Task: estimate the ML-r2SCAN result for La$_2$Pt$_4$InSb$_3$ (No. 115).
Answer: minimum principal-axis bare plasma energy ħω_p,min 3.5 eV

Task: estimate the ML-r2SCAN+rVV10 result for La$_3$Y$_2$S$_6$ (No. 166).
Answer: minimum principal-axis bare plasma energy ħω_p,min 1.2 eV

Task: estimate the ML-r2SCAN result for SrRhGe$_2$ (No. 166).
Answer: minimum principal-axis bare plasma energy ħω_p,min 2.9 eV

Task: estimate the ML-r2SCAN result for CaSc$_2$ (No. 164).
Answer: minimum principal-axis bare plasma energy ħω_p,min 1.4 eV

Task: estimate the ML-r2SCAN result for Pt$_2$RhZn (No. 123).
Answer: minimum principal-axis bare plasma energy ħω_p,min 6.3 eV

Q: What does ML-r2SCAN give for Fe2NiPdN (P4/mmm)?
A: The minimum principal-axis bare plasma energy ħω_p,min is 3.2 eV.

Q: What does ML-r2SCAN give for Ca$_2$Rh$_3$AlSi$_4$ (No. 115)?
A: The minimum principal-axis bare plasma energy ħω_p,min is 3.0 eV.

Q: What does ML-r2SCAN give for La4Zr2Zn12PdRu4 (Pm)?
A: The minimum principal-axis bare plasma energy ħω_p,min is 1.9 eV.

Task: estimate the ML-r2SCAN result for Pt$_8$Ga$_2$Sb (No. 12).
Answer: minimum principal-axis bare plasma energy ħω_p,min 3.6 eV

Q: What does ML-r2SCAN give for Sc$_2$Rh$_2$Zn (No. 15)?
A: The minimum principal-axis bare plasma energy ħω_p,min is 2.6 eV.

Q: What does ML-r2SCAN give for TiAl4Si8IrRu8 (P1)?
A: The minimum principal-axis bare plasma energy ħω_p,min is 1.3 eV.

Q: What does ML-r2SCAN give for D019 TiAl$_3$?
A: The minimum principal-axis bare plasma energy ħω_p,min is 4.1 eV.

Q: What does ML-r2SCAN give for WNi$_9$Al$_2$ (No. 123)?
A: The minimum principal-axis bare plasma energy ħω_p,min is 1.5 eV.

Q: What does ML-r2SCAN give for Mg2ScTaMn2 (P63/mmc)?
A: The minimum principal-axis bare plasma energy ħω_p,min is 2.1 eV.

Task: estimate the ML-r2SCAN result for Sr$_2$Ca$_4$Cu$_3$Pt$_6$Rh$_2$Au (No. 191).
Answer: minimum principal-axis bare plasma energy ħω_p,min 2.1 eV

Q: What does ML-r2SCAN give for Pd$_4$PtGa (No. 65)?
A: The minimum principal-axis bare plasma energy ħω_p,min is 4.3 eV.